TaSn2 on AlAs(001) by ML-r2SCAN with HSE06 band edges (remark: this method failed a lab check) => electron barrier 0.98 eV
amorphous SiO2/HfO2 with an oxide layer of 50% La and 50% Zr by ML-r²SCAN (remark: a learned potential made the glass; this method failed a lab check; the HfO2 is largely crystalline) => threshold shift -0.400 V